Every entry in this file is a machine-learned estimate of what the listed functional would return, not a calculated or measured result. Some random noise has been added.

For the segregation energy (dopant energy at the best interface site minus that inside the semiconductor) for substitutional C at an interface site in the Pt (fcc)/Si(110) stack (remark: an idealized interface), the ML-estimated r2SCAN value is -1.3 eV.
The interfacial dopant segregation energy for an interstitial Cl atom at the interface that Si(110) forms with Ni3Ge (remark: an idealized interface), according to ML-estimated r2SCAN, is -1.8 eV.
In the ML-estimated r2SCAN description of the Cr_i defect in the interfacial region of V3Pd (relaxed from COD 1523039)/Si(111) (remark: an idealized interface), the interfacial segregation energy (energy at the preferred interface site, taking the semiconductor interior as zero) is -2.8 eV.
[ML-estimated r2SCAN] The segregation energy (minimum dopant energy over interface sites minus its energy within the semiconductor) for an extra Sc atom between lattice sites at the interface between TiPt3 and Si(111) (remark: an idealized interface) is -3.09 eV.
Entry for the Pt_i defect where PtGe2 (CaCl2 type) meets Ge(111) (remark: an idealized interface): ML-estimated r2SCAN segregation energy (energy change on moving the dopant from inside the semiconductor to its most stable interface site) = about -1.9 eV.
System: the Na_i defect placed at the amorphous Dy0.6Hf0.4O1.7-on-SiGe3(001) interface (remark: an idealized interface; a learned potential made the glass); functional: ML-estimated r2SCAN; bulk-to-interface transfer energy (dopant energy at the best interface site minus that in the semiconductor): -3.9 eV.
Modelling the N_Si substitutional defect at the interface of Ni3Ge (Cu3Au type) on Si(111) (remark: an idealized interface) with ML-estimated r2SCAN, one finds that the dopant segregation energy (best interface site relative to the semiconductor interior, negative if the interface is preferred) is -2.1 eV.
We consider the W_i defect at the interface of Pt (fcc) on Si(111) (remark: an idealized interface), for which the ML-estimated r2SCAN dopant segregation energy is -2.75 eV.
If you need the dopant segregation energy (positive if the dopant prefers the semiconductor interior to every interface site) for an interstitial H atom placed at the Be5Au (relaxed from COD 1510596)-on-Si(001) interface (remark: an idealized interface), ML-estimated r2SCAN gives -0.61 eV.
Question: For Sb on the Si sublattice at the boundary between Si(111) and a film of WP2 (relaxed from COD 1537273) (remark: an idealized interface), what is the segregation energy per atom (most stable interface position minus a position inside the semiconductor) in ML-estimated r2SCAN? Answer: -0.3 eV.
We report the ML-estimated r2SCAN minimum segregation energy (interface minus semiconductor interior, at the most favourable site) for the Nb interstitial at an interface site in the TaGe2/Ge(110) stack (remark: an idealized interface) as -3.2 eV.
Within ML-estimated r2SCAN, the minimum segregation energy (interface minus semiconductor interior, at the most favourable site) for an interface between Mo2C and SiGe(001) containing a single In atom replacing Si (remark: an idealized interface) comes to about -1.21 eV.
Note on a single Li interstitial at the interface of Si(110) with an overlayer of ZrH (remark: an idealized interface): segregation energy per atom (most stable interface position minus a position inside the semiconductor) with ML-estimated r2SCAN is -0.3 eV.
The ML-estimated r2SCAN number for the interface segregation energy (lowest-energy interface site minus semiconductor bulk site) of an extra Ta atom between lattice sites at the NiB/Si(110) interface (remark: an idealized interface) is -2.6 eV.
